Estimates, from a fitted model

# ML-estimated effective mass [m₀]; ML-estimated highest zone-centre phonon frequency [cm⁻¹]; ML-estimated incompressibility [GPa]
Ti0.52Sn1.48Te3 | 0.444 200 29.9
Rb2ZrSe3 | 0.78 270 20.6
SbI1.581Cl1.519 | 0.89 260 11.3
Ba3In0.81Al0.19Sb3 | 0.62 210 30.8
Pb0.1Sn0.9Se | 0.145 140 39.5
Cd1.15In1.7Zr0.06Si0.09O4 (space group Fd-3m) | 0.237 690 158
Al6Se7 | 0.56 430 31.6
EuBr | 0.481 100 25.4
NiS1.73Se0.27 | 1.61 460 87
RbLa3S5 | 0.97 320 47.7
Si2SeS3 | 0.82 590 14.1
Be3As2 (space group Fm-3m, cubic) | 0.371 590 83
ZnIn2O4 | 0.220 620 168
Rb2RuCl6 | 5.6 350 14.6
Br0.8I0.2Cl (space group Cmcm, orthorhombic) | 2.09 370 9.0
TaSBr3 | 2.76 430 13.8
AlS | 0.69 480 31.9
In0.1Ga0.9Sb | 0.0314 230 55
Ca3.32Ce0.68Bi3 | 0.89 200 40.7
Hg0.94Cd0.06S | 0.167 320 43.3
Sr0.94Ge0.06Se | 0.434 160 47.5
In2AlP2.98Ge0.02 | 0.144 410 76
Mn2HgGa2Se6 | 0.207 270 42.6
AlInSb2 | 0.070 320 52